Estimates, from a fitted model

ML-estimated microhardness [GPa]:
Li7Ga3O8 is 5.2
Ni₀.₀₄Pt₀.₉₆Sn₀.₈₅Sb₀.₁₂Bi₀.₀₃₅ is 6.0
Ca₂Rb₃ is 0.275
P₂S₃ is 0.53
CoSi₂H₆I₂Br₂ is 1.40
Mn2.66B2Ru0.48Rh4.52 is 6.7
Cr3O is 9.3
FeAg₆Bi₃O₉ is 2.71
Nb₄V₂Ge₅ is 8.6
Cu17Ge31 is 5.1
FeCo₀.₄₆P₀.₅₄NiAl is 5.9
Im-3m LaNbTiVC is 6.7
EuTbCuS₃ is 2.30
Im-3m NbF6 is 1.64
As₂Al is 5.0
Re₀.₈₄Os₀.₁₆ is 6.6
Co₀.₅Fe₄.₅SiB₂ is 11.6
Al₃Ni is 6.9
NbCoMoTe is 4.57
PtSb₀.₁₇₁Ge₀.₃₉₉Bi₁.₃₅ is 4.09
Ba₂Nd₅O₆ is 5.7
P6₃/mmc LaRe₂ is 5.9
Cmcm ZrFeS₃ is 2.85
Tb₃Bi₅S₁₂ is 1.87
Ti₀.₈V₀.₂C is 32.5
Pm3̄m Ta₆Ge is 8.2
HoCd₆Pb₆ is 0.99
Ba₀.₇Sr₀.₃HBr is 1.34
Ag₃P₆N₁₁ is 10.2
Ni₅BPtS₂ is 4.52
SmBaAgS₃ is 2.25
SrSmCuS₂.₉₉O₀.₀₁ is 2.78